Output of a DFT surrogate for known or invented materials (not simulated directly).

Crystal; Symmetry; Case; Method; Remark; Result
Yb3Si5 on 3C-SiC(001); -; -; ML-DFT (r2SCAN); -; interface energy 2.0 J/m2
AlSe (aluminum monoselenide); R3m; F_Se; ML-hybrid DFT (HSE06); further charges may be stable; (0/-1) level relative to the valence band maximum 1.2 eV
Al3Zr on amorphous Al2O3; -; -; ML-DFT (r2SCAN); a learned potential made the glass; unrelaxed interfacial separation energy per unit area 1.5 J/m2
Cs2PuB2O7; C2/c; -; ML-DFT (r2SCAN); -; conduction-band effective mass 15 m₀
Ca3La3Mg3Si2Ge13; P1; -; ML-DFT (PBEsol); -; ρ(300 K) 82 μΩ-cm
chromium boride Cr2B3; Cmcm; V_Cr×, Cr-rich; ML-DFT (r2SCAN); -; E_form 1.8 eV
BaCN2 (barium cyanamide); R-3m; (0001) surface plane, from the bulk band edges; ML-hybrid DFT (HSE06); -; E_vac − E_VBM 4.2 eV
Sr3Be; Pnma; -; ML-DFT (r2SCAN); -; plasma energy ħω_p 1.7 eV
bismuth indium selenide BiInSe3; P2_1/m; (001) surface plane; ML-DFT (r2SCAN); -; surface energy σ 0.1 J/m2
MgCoIn2 intermetallic; Cmcm; -; ML-DFT (r2SCAN); -; estimated bandgap 0.0 eV
Mg7(HNO4)4(NO4)2; P-1; -; ML-DFT (r2SCAN); -; compression modulus 56 GPa
monolayer HfS2 on WSi2(110); -; -; ML-r2SCAN+rVV10 with HSE06 band edges; this method failed a lab check; barrier height ΦBn 0.3 eV
cadmium aluminum boride CdAl4B7; P-3m1; -; ML-DFT (r2SCAN); -; formation enthalpy 0.0 eV atom⁻¹
amorphous La72Si22Ta6 oxide; -; -; ML-r2SCAN+rVV10; a learned potential made the glass; mass density 5.8 g/cm3
TbMgTl3Zn3Au; P2_1/m; -; ML-hybrid DFT (HSE06); 4f levels left out; estimated bandgap 0.0 eV
Cs4SrCe4Mg4Te7Se6; P3m1; -; ML-r2SCAN+rVV10; -; estimated bandgap 0.7 eV
BaO/Ge7Sn insulator-semiconductor interface; -; -; ML-r2SCAN with hybrid band edges; "a learned potential made the glass; this method failed a lab check"; CBO (BaO relative to Ge7Sn) 2.0 eV
Ca3GeSe4; Cmmm; -; ML-hybrid DFT (HSE06); -; formation enthalpy -1.7 eV atom⁻¹
Sn/GaAs heterostructure, coherently strained to (001)-oriented Ge; -; -; ML-HSE06 with spin–orbit coupling; this method failed a lab check; CBO (GaAs relative to Sn) -0.1 eV
praseodymium gallium palladium oxide Pr4Ga2Pd3O15; Pnnm; V_O×, O-rich; ML-r2SCANh; -; E_form 2.0 eV
Ba2MnCl6; F-43m; -; ML-r2SCAN+U+rVV10; -; hole effective mass 5 m₀
tantalum chromium carbide Ta2Cr2C3; R-3m; (01-15) surface plane; ML-DFT (r2SCAN); -; WF 3.9 eV
CrScGa intermetallic; Cm; -; ML-DFT (r2SCAN); -; compression modulus 82 GPa
In3Zr5; P4/mmm; -; ML-DFT (r2SCAN); -; formation enthalpy -0.3 eV atom⁻¹